Values estimated by a neural network for possibly hypothetical materials

We ran an ML model of a learned potential on amorphous TaSrO$_{x}$ (Ta:Sr = 85:15) and found that its density (d) is 6.1 g/cc.

When the crystalline Ta$_{3}$HfN$_{4}$/a-ZrO$_{2}$ interface, with 2 interfacial O atoms per nm² is calculated with ML-r2SCAN (remark: a learned potential made the glass), the work of adhesion W$_{ad}$ for rigid separation is 3.4 J/m^2.

We ran ML-HSE06 + SOC on the junction between In$_{0.75}$Ga$_{0.25}$As$_{0.4375}$P$_{0.5625}$ and In$_{0.9375}$Al$_{0.0625}$As$_{0.6875}$Sb$_{0.3125}$ grown on GaSb(001) (remark: this method failed a lab check) and found that its conduction band offset ΔE$_{c}$ (positive if lower in In$_{0.75}$Ga$_{0.25}$As$_{0.4375}$P$_{0.5625}$) is -0.1 eV.

When Na$_{15}$B$_{16}$AtO$_{32}$ in P1 is calculated with ML-r2SCANh, the heat of formation is -2.4 eV per atom.

When the (10$\bar{1}$2) surface plane of Tc$_{5}$O$_{3}$ in P6$_{3}$/mcm is calculated with ML-r2SCAN, the E$_{vac}$ − E$_{F}$ is 4.6 eV.

When the Sc$_{3}$Mo/a-ZrO$_{2}$ interface, with 2 interfacial O atoms per nm² is calculated with ML-r2SCAN (remark: a learned potential made the glass; this method failed a lab check), the effective metal work function is 3.5 eV.

When Pt$_{3}$CuAl$_{2}$ in P4/mmm is calculated with ML-r2SCAN, the α$_{V}$/3 at 300 K is 11 10⁻⁶/K.

When Yb$_{2}$FeC$_{4}$ in Ibam is calculated with ML-r2SCAN, the electron-phonon resistivity at 300 K is 71 micro-ohm cm.

When AlS in P6$_{3}$/mmc (carriers: electrons) is calculated with ML-HSE06 with spin-orbit coupling where it matters, over all directions, the electron band mass is 0.6 m_0.

When amorphous SiO2/HfO2 with an oxide layer of Nb, at 3.6×10¹⁴ cations/cm² is calculated with ML-r2SCAN (remark: a learned potential made the glass; this method failed a lab check; the HfO2 is largely crystalline), the V$_{t}$ shift is -0.24 V.

When BaNpTiO$_{6}$ in P$\bar{3}$m1 is calculated with ML-r2SCAN+U, the electron band mass is 10 m_0.

When Tl$_{2}$PdCl$_{6}$ in Fm$\bar{3}$m is calculated with ML-r2SCAN and r2SCAN+rVV10, the static dielectric constant ε$_{0}$ is 14.

When ScGeNbO$_{6}$ in C2/c is calculated with ML-HSE06, on the structure from r2SCAN, the high-frequency dielectric constant (HSE06) is 4.5.

We ran ML-r2SCAN on the (10$\bar{1}$4) surface plane of Mn$_{5}$In$_{4}$Pt in R$\bar{3}$m and found that its E$_{vac}$ − E$_{F}$ is 4.1 eV.

We ran ML-r2SCAN on amorphous SiO$_{2}$/HfO$_{2}$ with a mixed-oxide dipole layer (50% La, 50% Ti) (remark: a learned potential made the glass; this method failed a lab check; the HfO2 is largely crystalline) and found that its V$_{t}$ shift is -0.35 V.

We ran ML-r2SCAN with HSE06's shift on amorphous Si$_{0.47}$Ti$_{0.2}$Zn$_{0.18}$Zr$_{0.15}$O$_{x}$ (remark: a learned potential made the glass; this method failed a lab check) and found that its estimated Tauc gap is 4.6 eV.

We ran ML-r2SCAN with HSE06's shift on amorphous Ge–Te–Se (11 at.% Ge, 60 at.% Te and 29 at.% Se) (remark: a learned potential made the glass; this method failed a lab check) and found that its estimated Tauc gap is 0.7 eV.

When the (102) surface plane of LiPuN$_{2}$ in I4$_{1}$/amd (from the bulk band edges) is calculated with ML-r2SCAN, the E$_{vac}$ − E$_{VBM}$ is 3.3 eV.

We ran ML-HSE06 on C$_{11}$H$_{14}$BCoF$_{4}$ in Cc and found that its estimated band gap E$_{g}$ is 4.0 eV.

When ErMg$_{5}$V$_{2}$O$_{10}$ in P1 (at 300 K) is calculated with ML-r2SCAN+rVV10, the κ$_{lat}$ without phonon-isotope scattering is 7 W/m·K.

When Na$_{3}$HfNbSi$_{3}$O$_{12}$ in Cc is calculated with ML-HSE06, the electronic contribution to the dielectric constant is 2.9.

When a vacancy on the oxygen sublattice in Rh$_{3}$Mo$_{4}$O$_{16}$F in P$\bar{1}$ (in the growth that favours it most) is calculated with ML-r2SCAN with HSE06 band edges (remark: further charges may be stable), the defect formation enthalpy with the Fermi energy at midgap is 2.1 eV.

When Ir$_{7}$B$_{5}$Te$_{2}$S$_{9}$ in P1 is calculated with ML-r2SCAN+rVV10, the estimated band gap E$_{g}$ is 0.3 eV.

We ran ML-r2SCAN+rVV10 with HSE06 band edges on selenium on the zinc site in Zn$_{2}$PbSe$_{4}$ in I$\bar{4}$ (in the growth that favours it most) (remark: further charges may be stable) and found that its defect formation enthalpy with the Fermi energy at midgap is 1.4 eV.